## Hg0.1875Cd0.8125S/Al0.125Ga0.875As0.0625Sb0.9375 on InP(001)
ML-HSE06+SOC results
remark: this method failed a lab check
conduction band lineup (second layer measured from the first layer): 1.0 eV

## AgNa2KBr4 [Cmcm]
ML-r2SCAN+rVV10 results
ΔHf: -1.5 eV per atom

## ordered Ca3BeSi4As4.5P3.5(1 0 0) [C2], from the bulk band edges
ML-r2SCAN results
VBM depth below vacuum: 4.7 eV

## BiAg6Sc8Li4SbS20 [C2/m]
ML-r2SCAN results
clamped-ion dielectric permittivity ε(∞): 8.0

## BeZn4O5(1 1 0) [Cc], from the bulk band edges
ML-HSE06 results
VBM depth below vacuum: 7.0 eV

## PdSe2 monolayer in contact with In (001)
ML-r2SCAN+rVV10 with HSE06 band edges results
remark: this method failed a lab check
Schottky barrier height for electrons: 0.7 eV

## amorphous Mo72Ni21Nb7 oxide
ML-r2SCAN with HSE06's shift results
remark: a learned potential made the glass; this method failed a lab check
predicted optical band gap (Tauc): 3.9 eV

## TiV2N2 [R-3m]
ML-r2SCAN results
intraband plasma frequency: 4.2 eV

## La2O3 [C2/m]
ML-HSE06 results
predicted Eg: 5.1 eV

## AlLiH4 [Cmmm], H vacancy (VH)
ML-DD-RSH-CAM results
remark: further charges may be stable
(0/−) acceptor level above the valence band: 4.4 eV

## a-Si0.37Hf0.26Zr0.2Ti0.17O2
ML-r2SCAN+rVV10 results
remark: a learned potential made the glass
modulus of elasticity in tension: 99 GPa

## Co2Fe14ZnMg7C11 [P-1]
ML-PBEsol results
shear modulus G: 80 GPa